Estimated by a model fitted to DFT

Compound & Theory & Work of separation [J/m²] \\
\hline
Pm$\bar{3}$n V$_3$Ge(110) deposited on P6$_3$/m Nb$_3$S$_4$(10$\bar{1}$0) & ML-predicted r²SCAN+rVV10 & 3.2 \\
Fm$\bar{3}$m Fe$_3$Si(111) deposited on Cmcm TiSi$_2$(021) & ML-predicted r²SCAN+rVV10 & 4 \\